Surrogate-model predictions for known or invented materials (not first-principles results).

- I-43d Y2C3(100) on Pnma SrCaSi(001): ML-r2SCAN+rVV10 with HSE06 band edges (remark: this method failed a lab check) Schottky barrier height for electrons 0.43 eV
- rhombohedral Ni3C (10-14)/InSe (0001) [P-6m2] interface: ML-r2SCAN+rVV10 with HSE06 band edges (remark: this method failed a lab check) Schottky barrier height for electrons 0.21 eV
- cubic LaRh2 (110)/rhombohedral BaSiF6 (11-20) interface: ML-r2SCAN+rVV10 with HSE06 band edges (remark: this method failed a lab check) Schottky barrier height for electrons 3.16 eV
- P6/mmm TaB2(10-11) on P21/c XeF4(10-2): ML-r2SCAN+rVV10 with HSE06 band edges (remark: this method failed a lab check) Schottky barrier height for electrons 1.68 eV